Na7AgSr2 [P-4m2]
functional: ML-r2SCAN
imaginary dielectric function ε2 (interband only) at 2 eV: 1.52

ZnVHf2 [P4/mmm]
functional: ML-r2SCAN
imaginary dielectric function ε2 (interband only) at 2 eV: 20.6

RhCu4InZn [Pmmn]
functional: ML-r2SCAN
imaginary dielectric function ε2 (interband only) at 2 eV: 14.3

CsLa5Hf6Fe2Te4 [Cmce]
functional: ML-r²SCAN+rVV10
imaginary dielectric function ε2 (interband only) at 2 eV: 12.5

Y14Hf2Ga28Co7Pt21Au7 [P-4m2]
functional: ML-r2SCAN
imaginary dielectric function ε2 (interband only) at 2 eV: 17.9

Ru6Os5La [Immm]
functional: ML-r2SCAN
imaginary dielectric function ε2 (interband only) at 2 eV: 40.1

AgZn4Hf6Sr2Ge4 [P-4m2]
functional: ML-r2SCAN
imaginary dielectric function ε2 (interband only) at 2 eV: 16.3

Y2Zr6GaSiNi2 [P4/mmm]
functional: ML-r2SCAN
imaginary dielectric function ε2 (interband only) at 2 eV: 19.8

NbPd5Co [P4/mmm]
functional: ML-r2SCAN
imaginary dielectric function ε2 (interband only) at 2 eV: 36.7

InY6Te3O2 [C2/m]
functional: ML-r2SCAN
imaginary dielectric function ε2 (interband only) at 2 eV: 9.6

Mg3Cd3Ag2Sb4 [C2/c]
functional: ML-r2SCAN
imaginary dielectric function ε2 (interband only) at 2 eV: 24.8

Co2FePb [Fm-3m]
functional: ML-r2SCAN
imaginary dielectric function ε2 (interband only) at 2 eV: 29.5